ML-r2SCAN+rVV10 predicts that Ba6GaIr2Pt3N3 (P-3m1) has a shear modulus of 27.4 GPa. ML-r2SCAN predicts that Nb4Ni3Mo4Ru3 intermetallic (P6_3mc) has a shear modulus of 93 GPa. ML-r2SCAN+rVV10 predicts that MoPd3 (R-3m) has a shear modulus of 81 GPa. ML-r2SCAN predicts that Ti2PdAl3 intermetallic (P6_3/mmc) has a shear modulus of 87 GPa. ML-r2SCAN predicts that Cu2FeSnTe3S (Imm2) has a shear modulus of 22.5 GPa. ML-r2SCAN+rVV10 predicts that Na4SiO4 (P21/c) has a shear modulus of 32.9 GPa. ML-r2SCAN predicts that Mg5Au4Ga4 intermetallic (I4/m) has a shear modulus of 21.7 GPa. ML-r2SCAN predicts that Sr2Zn intermetallic (I-42d) has a shear modulus of 9.3 GPa. ML-r2SCAN gives Ba2SrCa3 intermetallic (Cmmm) a shear modulus of 6.6 GPa. ML-r2SCAN predicts that Mg2Rh2B (Cmmm) has a shear modulus of 60 GPa. ML-r2SCAN predicts that Mg4ScIn3N4O4 (P2_1/m) has a shear modulus of 90 GPa. ML-r2SCAN predicts that HfMoLa6 intermetallic (P-62m) has a shear modulus of 16.8 GPa.